formula; method; remark; result
BaHfN2(001)/GaAs(100) heterostructure, lattice match 2; ML-r²SCAN+rVV10 with HSE06 band edges; -; valence band step from GaAs to BaHfN2 -0.77 eV
rhombohedral InSe(0001)/CaGa2As2(20-25) heterostructure; ML-r²SCAN+rVV10 with HSE06 band edges; -; valence band step from CaGa2As2 to InSe -1.78 eV
GaAs(111)B/BP(110) heterostructure; ML-r²SCAN+rVV10 with HSE06 band edges; -; valence band step from BP to GaAs 0.28 eV
Bi2O2Se(103)/SrBi2O4(100) heterostructure; ML-r²SCAN+rVV10 with HSE06 band edges; -; valence band step from SrBi2O4 to Bi2O2Se 0.94 eV
Cmc21 BaZnF4(010) on Fm-3m PbS(100); ML-r²SCAN+rVV10 with HSE06 band edges; -; valence band step from PbS to BaZnF4 -4.81 eV
BaSb2O6(10-11)/BaO2(001) heterostructure; ML-r²SCAN+rVV10 with HSE06 band edges; -; valence band step from BaO2 to BaSb2O6 -1.91 eV
P42/mnm MgF2(101) on I-42d CuInSe2(101); ML-r²SCAN+rVV10 with HSE06 band edges; -; valence band step from CuInSe2 to MgF2 -5.40 eV
KSmS2(10-14)/RbLaO2(0001) heterostructure; ML-r²SCAN+rVV10 with HSE06 band edges; 4f levels left out; valence band step from RbLaO2 to KSmS2 -2.32 eV
R-3m CdCl2(0001) on I-42d CuBS2(103); ML-r²SCAN+rVV10 with HSE06 band edges; -; valence band step from CuBS2 to CdCl2 -3.00 eV
SrSb2O6(10-11)/SeO2(100) heterostructure; ML-r²SCAN+rVV10 with HSE06 band edges; -; valence band step from SeO2 to SrSb2O6 0.37 eV
CdCl2(0001)/Ag2BaS2(0001) heterostructure; ML-r²SCAN+rVV10 with HSE06 band edges; -; valence band step from Ag2BaS2 to CdCl2 -3.62 eV
Y3GaO6(110)/SrSe(100) heterostructure; ML-r²SCAN+rVV10 with HSE06 band edges; -; valence band step from SrSe to Y3GaO6 -1.91 eV
cubic ZnS(100)/BaCu2Se2(101) heterostructure; ML-r²SCAN+rVV10 with HSE06 band edges; -; valence band step from BaCu2Se2 to ZnS -1.24 eV
CaF2(111)/Tl2PtCl6(100) heterostructure; ML-r²SCAN+rVV10 with HSE06 band edges; -; valence band step from Tl2PtCl6 to CaF2 -2.77 eV
La3TaO7(100)/CaF2(111) heterostructure; ML-r²SCAN+rVV10 with HSE06 band edges; -; valence band step from CaF2 to La3TaO7 4.56 eV
Fd-3m CoCr2O4(100) on I41/a BaMoO4(001); ML-r²SCAN+rVV10 with HSE06 band edges; -; valence band step from BaMoO4 to CoCr2O4 2.15 eV